Properties predicted by machine learning for real and hypothetical materials:

ML-r2SCAN+rVV10 with HSE06 band edges predicts that cubic GaN(110) grown on cubic Xe(111) has a valence-band offset (GaN minus Xe) of 1.88 eV.